crystal & method & remark & static dielectric constant \\
\hline
a-(PbO)0.56(BaO)0.2(TeO2)0.16(HfO2)0.08 & ML-r2SCAN & a learned potential made the glass & 16 \\
a-(Ta2O5)0.449(GeO2)0.362(ZrO2)0.188 & ML-r2SCAN & a learned potential made the glass & 15 \\
a-(TiO2)0.65(ZnO)0.35 & ML-r2SCAN & a learned potential made the glass & 26 \\
amorphous Sb41Ga19Te32Se8 & ML-r2SCAN & a learned potential made the glass & 32 \\